Machine-learning estimates (not first-principles results).

triclinic C₃₀H₃₈S₁₂ (space group P-1, triclinic) by ML-r2SCAN+rVV10 => effective mass of holes 6.1 mₑ
fcc Ga, dilute Ti solute by ML-r²SCAN => enthalpy of solution from the pure element -1.07 eV